Crystal & Symmetry & Case & Theory & Remark & (+1/0) defect level above the top of the valence band [eV] \\
\hline
Ca25 Ni1 S24 & #71 & native Ca interstitial & ML-r²SCAN with HSE06 band edges & further charges may be stable & 2.26 \\
triclinic La2W2O9 & - & Mo substituting for W & ML-DFT-HSE06 & further charges may be stable & 1.00 \\